CuO₃Ta (P1̄) by ML-r2SCAN => hole effective mass mh* 7.2 m₀
Br₂Ca₂O (P2₁/m) by ML-r2SCAN => hole effective mass mh* 4.2 m₀